Rough figures, taken from calculations and perturbed at random

Within approximate hybrid DFT (HSE06), B on Ge's site next to interstitial Li in diamond-cubic Ge [Fd-3m] is found to have a binding energy of the complex (n-type limit, EF = Ec, positive if bound) of 0.47 eV.

The Hf-Ti pair (Hf_Al–Ti_Al) in AlN was studied in approximate hybrid DFT (HSE06), where its binding energy of the complex (Hf_Al^× + Ti_Al′ → (Hf_Al–Ti_Al)′, positive if bound) equals 1.05 eV.

The Cl-N pair (Cl_O–N_O) in monoclinic ZrO2 was studied in approximate hybrid DFT (HSE06), where its binding energy of the complex (Cl_O^• + N_O^•• → (Cl_O–N_O)^•••, positive if bound) equals 0.19 eV.

Within approximate hybrid DFT (HSE06), In on Hf's site next to Sr on Hf's site in monoclinic HfO2 [P21/c] (remark: the host may rearrange around In_Hf–Sr_Hf(+2); the host may rearrange around Sr_Hf(+2)) is found to have a binding energy of the complex (In_Hf^× + Sr_Hf^•• → (In_Hf–Sr_Hf)^••, positive if bound) of 0.6 eV.

The S-Ti pair (S_C–Ti_Si) in 4H-SiC was studied in approximate hybrid DFT (HSE06), where its binding energy of the complex (EF = Ev + Eg/2, positive if bound) equals 0.97 eV.

Within approximate hybrid DFT (HSE06), the Mg-H pair (Mg_In–H_i) in InP is found to have a binding energy of the complex (neutral defects, positive if bound) of 2.31 eV.

Within approximate hybrid DFT (HSE06), the F-Si pair (F_O–Si_Hf) in HfSiO4 [I4_1/amd] is found to have a binding energy of the complex (neutral defects, positive if bound) of 2.46 eV.

The N-F pair (N_O–F_i) in InGaZnO4 [P2/m] (alloy with ordered site occupancy) was studied in approximate hybrid DFT (HSE06) (remark: N_O–F_i(0) can rearrange into a lower defect; the host may rearrange around N_O–F_i(0); N_O–F_i can rearrange into a lower defect; F_i can rearrange into a lower defect), where its binding energy of the complex (N_O^× + F_i^× → (N_O–F_i)^×, positive if bound) equals 1.5 eV.

Within approximate hybrid DFT (HSE06), the Sc-vacancy pair (Sc_Mg–Va_Mg) in MgO is found to have a binding energy of the complex (EF = Ev + Eg/2, positive if bound) of 0.62 eV.

The C-C pair (C_i–C_i) in C [Fd-3m] was studied in approximate hybrid DFT (HSE06), where its binding energy of the complex (p-type limit, EF = Ev, positive if bound) equals 5.3 eV.

Within approximate hybrid DFT (HSE06), the vacancy-H pair (Va_W–H_i) in tungstenite (WS2) [P6_3/mmc] is found to have a binding energy of the complex (Va_W′′ + H_i^• → (Va_W–H_i)′, positive if bound) of 2.22 eV.

Within approximate hybrid DFT (HSE06), Mn on Ga's site next to interstitial N in wurtzite GaN [P63mc] is found to have a binding energy of the complex (Mn_Ga′ + N_i^• → (Mn_Ga–N_i)^×, positive if bound) of 1.68 eV.

Within approximate hybrid DFT (HSE06), Be on Ga's site next to Si on Ga's site in beta-Ga2O3 [C2/m] is found to have a binding energy of the complex (neutral defects, positive if bound) of 3.55 eV.

Within approximate hybrid DFT (HSE06), Au on Si's site next to interstitial H in diamond cubic Si [Fd-3m] is found to have a binding energy of the complex (Au_Si′ + H_i^• → (Au_Si–H_i)^×, positive if bound) of 1.41 eV.

Within approximate hybrid DFT (HSE06), the F-vacancy pair (F_O–Va_O) in sinoite (Si2N2O) is found to have a binding energy of the complex (F_O^• + Va_O^× → (F_O–Va_O)^•, positive if bound) of 0.22 eV.

The N-vacancy pair (N_B–Va_B) in h-BN [P6_3/mmc] was studied in approximate hybrid DFT (HSE06) (remark: the host may rearrange around N_B–v_B(-3); N_B–v_B(-3) may not be converged; the host may rearrange around N_B(-1); v_B(-3) may not be converged; v_B can rearrange into a lower defect), where its binding energy of the complex (n-type limit, EF = Ec, positive if bound) equals 0.67 eV.

Within approximate hybrid DFT (HSE06), the Cu-Sn pair (Cu_Zn–Sn_Zn) in ZnO is found to have a binding energy of the complex (n-type limit, EF = Ec, positive if bound) of 0.65 eV.

Within approximate hybrid DFT (HSE06), the Si-Si pair (Si_Hf–Si_Hf) in HfZrO4 [Pc] (alloy with ordered site occupancy) (remark: the host may rearrange around Si_Hf–Si_Hf(+2)) is found to have a binding energy of the complex (Si_Hf^• + Si_Hf^• → (Si_Hf–Si_Hf)^••, positive if bound) of 0.74 eV.

Within approximate hybrid DFT (HSE06), the As-As pair (As_Te–As_Te) in CdTe is found to have a binding energy of the complex (EF = Ev + Eg/2, positive if bound) of -0.39 eV.

Within approximate hybrid DFT (HSE06), the Al-Zr pair (Al_La–Zr_La) in A-type La2O3 is found to have a binding energy of the complex (Al_La^× + Zr_La^• → (Al_La–Zr_La)^•, positive if bound) of -0.1 eV.

Within approximate hybrid DFT (HSE06), the S-S pair (S_As–S_As) in CuAu-type InGaAs2 (alloy with ordered site occupancy) is found to have a binding energy of the complex (neutral defects, positive if bound) of -0.75 eV.

The Zn-Zn pair (Zn_In–Zn_In) in bixbyite In2O3 [Ia-3] was studied in approximate hybrid DFT (HSE06), where its binding energy of the complex (Zn_In^× + Zn_In^× → (Zn_In–Zn_In)^×, positive if bound) equals 1.3 eV.

Within approximate hybrid DFT (HSE06), the Se-H pair (Se_S–H_i) in 2H-MoS2 is found to have a binding energy of the complex (Se_S^× + H_i^• → (Se_S–H_i)^•, positive if bound) of 0.04 eV.

Within approximate hybrid DFT (HSE06), C on As's site next to Zn on Ga's site in zinc-blende GaAs [F-43m] is found to have a binding energy of the complex (EF = Ev + Eg/2, positive if bound) of -0.39 eV.

The Ga-Ga pair (Ga_Al–Ga_Al) in α-Al2O3 [R-3c] was studied in approximate hybrid DFT (HSE06) (remark: some electrons of Ga_Al–Ga_Al(-2) may be the host's own; some electrons of Ga_Al(-2) may be the host's own), where its binding energy of the complex (Ga_Al′′ + Ga_Al^× → (Ga_Al–Ga_Al)′′, positive if bound) equals 0.45 eV.

The Y-Y pair (Y_Sn–Y_Sn) in tetragonal SnO was studied in approximate hybrid DFT (HSE06), where its binding energy of the complex (EF = Ev + Eg/2, positive if bound) equals 0.24 eV.

Within approximate hybrid DFT (HSE06), the O-Ta pair (O_Se–Ta_W) in 2H-WSe2 is found to have a binding energy of the complex (neutral defects, positive if bound) of 0.36 eV.

The C-Mg pair (C_Si–Mg_Si) in α-quartz SiO2 was studied in approximate hybrid DFT (HSE06) (remark: C_Si–Mg_Si can rearrange into a lower defect; the host may rearrange around Mg_Si(0)), where its binding energy of the complex (neutral defects, positive if bound) equals 1.41 eV.

Within approximate hybrid DFT (HSE06), the N-Si pair (N_P–Si_Ga) in GaP is found to have a binding energy of the complex (neutral defects, positive if bound) of 0.6 eV.

Within approximate hybrid DFT (HSE06), the N-vacancy pair (N_O–Va_Al) in rhombohedral LaAlO3 (remark: N_O–v_Al(+5) may not be converged; the host may rearrange around v_Al(+2); a lower state of v_Al(+2) may be missing) is found to have a binding energy of the complex (N_O^••• + Va_Al^•• → (N_O–Va_Al)^•••••, positive if bound) of 7.56 eV.

Within approximate hybrid DFT (HSE06), the N-vacancy pair (N_O–Va_O) in rutile SnO2 [P4_2/mnm] is found to have a binding energy of the complex (N_O^× + Va_O^• → (N_O–Va_O)^•, positive if bound) of 1.41 eV.

The Sb-vacancy pair (Sb_Ge–Va_Ge) in rutile GeO2 was studied in approximate hybrid DFT (HSE06) (remark: v_Ge can rearrange into a lower defect), where its binding energy of the complex (Sb_Ge^• + Va_Ge′′′ → (Sb_Ge–Va_Ge)′′, positive if bound) equals 2.08 eV.